Neural-network predictions for real and hypothetical materials (not calculations).

When Ca3Ga7Ir2 (R-3m) is calculated with ML-r2SCAN meta-GGA, the Drude plasma energy ħΩ_p is 3.85 eV.